These calculated values have been blurred a little, so none is exact

| formula | space group | system | functional | remark | result |
|---|---|---|---|---|---|
| monoclinic HfO2 | - | C substituting for O directly beside one Y atom in place of a host Hf atom | approximate HSE06 | - | transition level above valence band (0/-2) 3.61 eV |
| α-Al2O3 | - | first-neighbour pair formed by a single La atom replacing Al and substitutional Hf on the Al site | approximate HSE06 | Hf_Al–La_Al(+3) may not be converged | association energy for Hf_Al(+1) + La_Al(+2) → Hf_Al–La_Al(+3) 0.06 eV |
| 3C-SiC | F-43m | B_Si-P_Si pair | approximate HSE06 | - | pair binding energy for a Fermi level at mid-gap 0.65 eV |
| alpha-quartz SiO2 | P3221 | arsenic atom occupying a silicon site next to nitrogen substituting for oxygen | approximate HSE06 | - | reaction energy gain for As_Si(+1) + N_O(-1) → As_Si–N_O(0) 2.8 eV |
| Hf0.5Zr0.5O2 in hafnia's polar orthorhombic form, with Hf and Zr in alternate (001) planes | - | nearest-neighbour configuration of the Al-on-Hf substitution and the W-on-Hf substitution | approximate HSE06 | - | association energy for Al_Hf(-1) + W_Hf(+2) → Al_Hf–W_Hf(+1) 0.7 eV |
| cubic BAs | F-43m | complex of As on the B site and the B vacancy | approximate HSE06 | - | association energy for As_B(+1) + v_B(-1) → As_B–v_B(0) 2.18 eV |
| InGaZnO4 | P2/m | complex of substitutional Al on the Zn site and the Mg-on-Zn substitution at nearest-neighbour separation, an ordered alloy | approximate HSE06 | - | binding energy evaluated at mid-gap 0.13 eV |
| sinoite (Si2N2O) | - | O occupying one N site immediately neighbouring a vacant N site | approximate HSE06 | v_N(0) can rearrange into a lower defect; v_N can rearrange into a lower defect | binding energy with pair and constituents neutral 3.05 eV |
| wurtzite GaN | - | Ni in interstitial configuration with charge +2, unpaired electrons: 2 | approximate r2SCAN | - | hopping barrier for long-range diffusion (within the (0 0 1) plane) 1.84 eV |
| wurtzite AlN | - | single S atom replacing N next to Ca occupying one Al site | approximate HSE06 | - | ε(+1/0) measured down from the conduction band edge 4.11 eV |
| Pt | - | Al_Pt + V_Pt complex, fcc | approximate r2SCAN | - | migration barrier (in all three dimensions) 0.99 eV |
| bixbyite In2O3 | Ia-3 | one N atom in place of a host O atom and F occupying one O site on neighbouring sites | approximate HSE06 | - | transition level below conduction band (+2/+1) 1.3 eV |
| diamond cubic Si | Fd-3m | nearest-neighbour pair of the Ga_Si substitutional defect and a single Fe interstitial | approximate HSE06 | - | binding energy (Fermi level at the conduction band's bottom) 0.11 eV |
| beta-Ga2O3 | - | C substituting for O next to one Li atom in place of a host Ga atom | approximate HSE06 | C_O–Li_Ga(+4) has rearranged away from the named sites | location of ε(+4/+2) above the valence band edge 3.28 eV |
| zinc-blende CdTe | - | As on the Te site paired with a Te vacancy with charge +1 | approximate HSE06 | - | migration energy (in all three dimensions) 2.22 eV |
| quartz-type GeO2 | - | extra H atom between lattice sites immediately neighbouring a single N atom replacing O | approximate HSE06 | - | transition level above valence band (+2/+1) 0.23 eV |
| SiGe, ordered as zinc blende (the real alloy is random) | - | B at a site normally held by Ge and the Si vacancy side by side | approximate HSE06 | - | thermodynamic 0/-1 level above the valence band 0.62 eV |
| monoclinic ZrO2 | P21/c | Mg on Zr's site next to a vacancy of O | approximate HSE06 | - | energy of the -1/-2 transition above the valence band top 4.41 eV |
| hafnon (HfSiO4) | - | N at a site normally held by O paired with Ti substituting for Hf at nearest-neighbour distance | approximate HSE06 | N_O–Ti_Hf(+4) may not be converged; the host may rearrange around N_O–Ti_Hf(+4) | position of the +4/+3 level above the VBM 0.65 eV |
| cubic Y2O3 | Ia-3 | Ca on Y's site next to F on O's site | approximate HSE06 | - | binding energy associated with Ca_Y(-1) + F_O(+1) → Ca_Y–F_O(0) 0.7 eV |
| zinc-blende InP | F-43m | single Zn atom replacing In in the first coordination shell of the Zn-on-In substitution | approximate HSE06 | the host may rearrange around Zn_In–Zn_In(0) | depth of the 0/-2 level below the CBM 1.22 eV |
| BN | F-43m | complex of the Mg-on-B substitution and the B vacancy at nearest-neighbour separation | approximate HSE06 | Mg_B–v_B can rearrange into a lower defect | location of ε(-1/-2) above the valence band edge 2.42 eV |
| rutile SnO2 | P42/mnm | nearest-neighbour configuration of a single N atom replacing O and a single Ga atom replacing Sn | approximate HSE06 | Ga_Sn–N_O(+3) has rearranged away from the named sites; N_O(+4) may not be converged; the host may rearrange around N_O(+4) | defect-pair binding energy for Ga_Sn(-1) + N_O(+4) → Ga_Sn–N_O(+3) 3.97 eV |
| zinc-blende ZnSe | F-43m | In on Zn's site next to a vacancy of Zn | approximate HSE06 | - | charge-conserving binding energy for In_Zn(+1) + v_Zn(-1) → In_Zn–v_Zn(0) 0.14 eV |